Estimates for ideal, clean interfaces

1. P63/mmc Hf(10-10) on Fm-3m SrSe(100): ML-r2SCAN+rVV10 (remark: this method failed a lab check: work of separation) work of separation 1.07 J/m^2
2. trigonal Ti₃O (101̄1)/cubic LaNi₂ (110): ML-r2SCAN+rVV10 work of separation 3.38 J/m^2
3. hexagonal TiB₂ (0001)/orthorhombic PbO (100): ML-r2SCAN+rVV10 (remark: this method failed a lab check: work of separation) work of separation 1.31 J/m^2
4. Cmcm ZrSi2(010) on P63/mmc Ta3AlC2(0001): ML-r2SCAN+rVV10 work of separation 5.26 J/m^2
5. tetragonal Ta₂Ni (211)/PbFCl-type BaHCl (001): ML-r2SCAN+rVV10 (remark: this method failed a lab check: work of separation) work of separation 0.8 J/m^2
6. tetragonal TaP (001)/rock-salt NaH (100): ML-r2SCAN+rVV10 (remark: this method failed a lab check: work of separation) work of separation 2.28 J/m^2
7. film of Zn (0001) on TiO₂ (110) (brookite type): ML-r2SCAN+rVV10 (remark: this method failed a lab check: a work of adhesion's change between two substrates) work of separation 0.54 J/m^2
8. tetragonal MoO₂ (001)/L10 NbIr (100): ML-r2SCAN+rVV10 work of separation 3.65 J/m^2
9. Fm-3m Cu(100) on Pm-3m PdCu3(100): ML-r2SCAN+rVV10 work of separation 4.16 J/m^2
10. SiO₂ (001) (P4₁2₁2)/cubic In₂O₃ (110): ML-r2SCAN+rVV10 work of separation 2.3 J/m^2
11. film of Y (0001) on trigonal boria-type B₂O₃ (011̄1): ML-r2SCAN+rVV10 (remark: this method failed a lab check: a work of adhesion's change between two substrates) work of separation 1.12 J/m^2
12. film of La (111) on B-type pentoxide-type Ta₂O₅ (111): ML-r2SCAN+rVV10 (remark: this method failed a lab check: a work of adhesion's change between two substrates) work of separation 2.04 J/m^2
13. film of V (110) on N-terminated δ-MoN-type MoN (112̄0): ML-r2SCAN+rVV10 (remark: this method has passed no lab check, and failed one on pairs that react) work of separation 4.71 J/m^2
14. P63/mmc Zr2InN(10-10) on P21/m HfSe3(001): ML-r2SCAN+rVV10 (remark: this method failed a lab check: work of separation) work of separation 1.45 J/m^2
15. trigonal TiSe₂ (0001)/cubic PbSe (110): ML-r2SCAN+rVV10 (remark: this method failed a lab check: work of separation) work of separation 0.43 J/m^2
16. Re(0001) on ZrO2-ended BaZrO3(001) (cubic perovskite structure): ML-r2SCAN+rVV10 (remark: this method failed a lab check: a work of adhesion's change between two substrates) work of separation 1.42 J/m^2
17. β-WP₂ (010)/hexagonal Ti₂GaC (0001): ML-r2SCAN+rVV10 work of separation 3.83 J/m^2
18. film of Nb (110) on fluorite-type CdF₂ (111): ML-r2SCAN+rVV10 (remark: this method failed a lab check: a work of adhesion's change between two substrates) work of separation 1.98 J/m^2
19. C2/m Pt3Si(11-1) on Pbcn BiVO4(010): ML-r2SCAN+rVV10 (remark: this method failed a lab check: work of separation) work of separation 0.98 J/m^2
20. Cu(111) on B-ended MoB2(0001) (rhombohedral MoB2 structure): ML-r2SCAN+rVV10 (remark: this method has passed no lab check, and failed one on pairs that react) work of separation 3.25 J/m^2
21. Pm-3m PaIr3(100) on P-3m1 Co2AlSi2(0001): ML-r2SCAN+rVV10 work of separation 4.71 J/m^2
22. Cmcm VB(010) on P4/nmm InBi(001): ML-r2SCAN+rVV10 work of separation 2.49 J/m^2
23. CsCl-type TmTl (110)/hexagonal CdSe (101̄0): ML-r2SCAN+rVV10 (remark: this method failed a lab check: work of separation) work of separation 1.22 J/m^2
24. trigonal Sc₂C (0001)/rock-salt NdS (100): ML-r2SCAN+rVV10 work of separation 1.41 J/m^2
25. bcc W (111)/orthorhombic Cu₃Ge (100): ML-r2SCAN+rVV10 work of separation 3.59 J/m^2
26. tetragonal BaTe₃ (100)/hexagonal BeO (101̄0): ML-r2SCAN+rVV10 work of separation 0.36 J/m^2
27. rhombohedral GaF₃ (011̄2)/ε-ZnO₂H₂ (001): ML-r2SCAN+rVV10 work of separation 1.8 J/m^2
28. orthorhombic HfSi₂ (010)/PbFCl-type CaHBr (001): ML-r2SCAN+rVV10 (remark: this method failed a lab check: work of separation) work of separation 0.16 J/m^2
29. P42/mnm IrO2(110) on Fm-3m Rb2SnCl6(100): ML-r2SCAN+rVV10 (remark: this method failed a lab check: work of separation) work of separation 0.61 J/m^2
30. tetragonal TiAl (101)/fcc Al (100): ML-r2SCAN+rVV10 work of separation 3.04 J/m^2
31. cubic LaS (100)/cubic GeTe (110): ML-r2SCAN+rVV10 (remark: this method failed a lab check: work of separation) work of separation 1.11 J/m^2
32. Be(0001) on IrO2(110) (rutile structure): ML-r2SCAN+rVV10 (remark: this method has passed no lab check, and failed one on pairs that react) work of separation 3.62 J/m^2